# Values estimated by a neural network (not first-principles results)

orthorhombic Pr2SiS5 (Pnma) / ML-r2SCAN shifted to the HSE06 gap / optical anisotropy Δn (589 nm): 0.064
orthorhombic CsSb4SeClO7 (Pca21) / ML-r2SCAN+rVV10 shifted to the HSE06 gap / optical anisotropy Δn (589 nm): 0.116
tetragonal Hg2RbCs2Cl7 (I4/mmm) / ML-r2SCAN shifted to the HSE06 gap / optical anisotropy Δn (589 nm): 0.0097
monoclinic YbF3 (C2/m) / ML-r2SCAN+rVV10 shifted to the HSE06 gap / optical anisotropy Δn (589 nm): 0.0183